Surrogate-model predictions

[estimated r2SCAN+rVV10] boron phosphide (110) on barium carbonate (001): work of separation = 0.35 J/m²
[estimated r2SCAN+rVV10] lanthanum chromite (001) on RbLaO₂(101̄4): work of separation = 0.93 J/m²